Estimates, from a fitted model

Columns: ML-estimated volume per atom [Å³]; ML-estimated melting point [K]; ML-estimated heat conductivity [W/(m K)]; ML-estimated enthalpy of formation from the elements [eV/at.]; ML-estimated Debye temperature [K]
Sn3Ti is 22.1 1089 17.6 -0.27 255
FeSO3F3 is 12.80 645 3.25 -1.92 353
Ba0.7K2.3In2Ni is 37.2 765 7.7 -0.20 151
CsTi1.31Mo0.69O6 is 15.72 1342 1.30 -2.60 349
Ni2CuPb [Fm-3m] is 13.76 1123 36.1 0.01 211
Ni13Gd is 12.13 1707 46.1 -0.13 409
hexagonal FeRbCO3F [P-62m] is 13.95 1072 1.81 -2.00 366
Y2LaP2O is 21.1 2217 12.2 -2.30 354
triclinic Au2AgO12 [P-1] is 14.32 486 2.81 0.05 203
CdPPt5 is 15.46 1512 26.9 -0.35 235
NbErSr2Te3O12 is 15.25 1457 1.01 -2.37 316
Li3CuCNO7 is 10.34 784 1.78 -1.43 411
Ba2SnO3F2 is 16.82 1724 2.45 -3.09 310
Ba2Sb2O5 is 19.22 1324 1.84 -2.30 242
Tl3Sb2O6N2F7 is 16.23 555 0.74 -1.43 169
CrH5C6S4BrN2 is 15.10 624 2.15 -0.08 240
Ga2H8C4O is 10.84 360 2.21 -0.23 255
Ta8O7 is 11.38 2245 20.5 -1.64 388
Zn4Gd8Sr5O21 is 13.86 2027 1.77 -3.22 389
MoBa2TeS6 is 27.2 1159 0.83 -1.27 203
Hg3Sb2 is 27.8 503 5.1 0.03 111
Mg0.6Ca0.4HfF6 is 15.81 1404 3.53 -4.04 362
AuGa7Dy10Eu is 24.8 1484 2.06 -0.66 233
ErKCs2F6 is 20.6 1257 1.13 -3.59 229
Sr2ZnMn3 is 24.4 1043 2.54 -0.03 226
Ag2V3LiH2O10 is 11.67 852 1.11 -1.78 327
In9Sr19N9 is 26.6 1246 3.98 -0.65 238
CaScGe3O9H is 12.18 1476 2.51 -2.46 472
HoH0.6O1.4 is 11.92 2151 3.68 -3.16 404
Cs5Ce0.8Ba0.2Ni2N12O24 is 14.62 709 1.26 -0.89 238
AlBaBO4 is 14.14 1758 2.56 -3.25 387
Cr2SrP2O8F2 is 11.91 1611 2.43 -2.81 518